Estimates, from a fitted model

Columns: ML-estimated elastic stiffness c_44 [GPa]; ML-estimated elastic modulus E [GPa]; ML-estimated melting point T_m [K]
Pr$_{0.94}$Zr$_{0.06}$: 14.8, 38.0, 1100
Zn$_{2}$Sn: 28.1, 66, 600
Rh$_{2}$HfIn: 94, 197, 2100
K$_{2}$SBr$_{6}$ (Fm$\bar{3}$m, #225): 9.6, 20.1, 790
LiPd$_{3}$: 77, 119, 1400
Hf$_{2}$Co: 37.5, 100, 1500
B$_{2}$Mo$_{1.7}$Sb$_{3.3}$Si: 81, 177, 1400
TlYF$_{4}$: 22.9, 64, 1100